Surrogate-model predictions

When Im-3m Mo(110) on Pm-3m YPt3(110) is calculated with ML-estimated r2SCAN+rVV10, the work of separation is 4.8 J/m².

We ran ML-estimated r2SCAN+rVV10 on a cubic NbN(100)/tetragonal Ba3In2O6(001) junction (remark: this method failed a lab check: work of separation) and found that its work of separation is 1.4 J/m².

When a β-YSF(0001)/tetragonal K2PdCl4(100) junction is calculated with ML-estimated r2SCAN+rVV10, the work of separation is 0.6 J/m².

When Fm-3m Cu(100) on Cmcm Zr3AlN(001) is calculated with ML-estimated r2SCAN+rVV10, the work of separation is 3.2 J/m².